Values estimated by a neural network for materials that may not exist (not calculations)

ML-r2SCAN+U run on ZnNiFe4S8 (P21/c), at 300 K finished: lattice thermal conductivity without isotope scattering = 4.9 W/mK